{"formula": "La2AgAu", "sg": "P4mm", "xc": "ML-r2SCAN", "ΔEf [eV/atom]": -0.5}
{"formula": "R3c BiFeO3(11-20) with a Cmc21 Ag2GeS3(100) overlayer", "xc": "ML-r2SCAN+rVV10 with HSE06 band edges", "VBO (Ag2GeS3 relative to BiFeO3) [eV]": 1.1}
{"formula": "LaNi5", "sg": "P6/mmm", "xc": "ML-r2SCAN, from the Fermi surface", "⟨ωp⟩ [eV]": 3.9}
{"formula": "Ag3Ta on amorphous HfO2", "xc": "ML-r2SCAN", "remark": "a learned potential made the glass; this method failed a lab check", "Φm,eff [eV]": 3.9}
{"formula": "W0.53Mo0.47 glass", "xc": "ML-r2SCAN", "remark": "a learned potential made the glass; the modulus is about 15% above a fully relaxed glass's", "Young's modulus [GPa]": 202}
{"formula": "Cr2Fe4MoO15", "sg": "Cmc21", "xc": "ML-r2SCAN+U", "conduction-band effective mass [m0]": 13}
{"formula": "Ba0.5Sr0.5HfO3/LaYO3 on SrTiO3(001)", "xc": "an ML model of a dielectric-dependent hybrid+SOC", "remark": "this method failed a lab check", "CBO (LaYO3 relative to Ba0.5Sr0.5HfO3) [eV]": 1.4}
{"formula": "amorphous Si68La25Ta7 oxide", "xc": "ML-r2SCAN", "remark": "a learned potential made the glass", "ΔEf [eV/atom]": -3.1}